compound, space group, case, theory, remark, result
Ge29Si14Sb14Te31Se12 glass, -, -, an ML model of a learned potential, -, density (d) 4.86 g cm⁻³
orthorhombic BBeMo, #63, (010) face, an ML model of the study of adsorption in HSE06+D4 (starting from r²SCAN's structures), -, E_ads of CO (HSE06+D4) -2.20 eV
trigonal O5Pr4Te, #164, -, ML-r2SCAN, -, low-frequency dielectric constant 18.8
interface between ZrTe3 and Ga2AsP(110), -, -, ML-r²SCAN with HSE06 band edges, this method failed a lab check, n-type Schottky barrier 1.14 eV
tetragonal CdCsSb, #129, -, ML-r²SCAN+rVV10, -, plasma energy 0.74 eV
monoclinic In31P16Sb16Sc, #5, -, ML-HSEsol, -, estimated energy band gap 0.84 eV
interface between SrVO3 and Cd2SeTe(110), -, -, ML-r2SCAN, -, interface energy 0.20 J/m^2
cubic Au4Rh9Si4, #215, -, ML-r2SCAN, -, heat of formation -0.42 eV/atom
Sr3Mo on a-HfO2, -, -, ML-r2SCAN, a learned potential made the glass, unrelaxed W_sep 2.67 J/m^2
tetragonal BaMg9Pt2, #141, (105) face, ML-r2SCAN, -, electron work function 3.22 eV
orthorhombic Ca2NiRhSb2, #72, -, ML-r2SCAN, -, modulus of rigidity 32.5 GPa
monoclinic MoO10Si2Y2, #14, -, ML-r2SCAN, -, low-frequency dielectric constant 11.2
orthorhombic CuHO5SrV, #17, -, ML-r²SCAN+U, -, electron effective mass m* 9.2 m_e
tetragonal PdRh2, #139, (001) face, ML-r2SCAN, -, surface energy γ 2.08 J/m^2
orthorhombic GeSnTe6, #51, "neutral vacant tellurium site, Te-rich limit", ML-r2SCAN, -, formation energy 0.46 eV
cubic KNa3O8Zr4, #198, -, ML-r2SCAN, -, estimated energy band gap 0.06 eV
Nb(110) deposited on N-ended MoN(11−20), -, -, ML-r²SCAN+rVV10, this method failed a lab check, work of separation 4.17 J/m^2
orthorhombic HgRb2S4Sn2, #45, (110) face, ML-r2SCAN, -, VBM depth below vacuum 4.39 eV
Fm-3m Pd(111) on Pbcn AsTaO4(010), -, -, ML-r²SCAN+rVV10 with HSE06 band edges, this method failed a lab check, n-type Schottky barrier 1.59 eV
"interface of β-Al0.75In0.25GaO3 with β-Al1.5In0.5O3, (−201) orientation, at the in-plane lattice constant of β-Al0.5Ga1.5O3", -, -, an ML model of a dielectric-dependent hybrid+SOC, this method failed a lab check, electron barrier from β-Al0.75In0.25GaO3 into β-Al1.5In0.5O3 0.46 eV
monoclinic Ge8La3Ni6Y6, #6, -, ML-PBEsol, -, electrical resistivity at 300 K 108 μΩ cm
hexagonal Ru(0001) covered by monoclinic B4C(010), -, -, ML-r²SCAN+rVV10, this method failed a lab check, work of separation 4.43 J/m^2
interface between Hf3Rh5 and Ga2AsP(110), -, -, ML-r2SCAN, -, interface energy 0.73 J/m^2
crystalline CuAl on amorphous ZrO2, -, -, ML-r2SCAN, a learned potential made the glass; this method failed a lab check, gate electrode EWF 3.69 eV